# Learned estimates of DFT results for possibly hypothetical materials (not calculations)

C11H8N2 (space group Cmc21) was studied in ML-r2SCAN+rVV10, where its predicted least direct gap with spin-orbit coupling equals 2.72 eV.